Calculated results with some random noise added

baddeleyite-type hafnium oxide, La_Hf-V_O; approximate DFT-HSE06 (remark: at or just beyond a band edge in HSE06); (2-/3-) defect level above the top of the valence band: 6.03 eV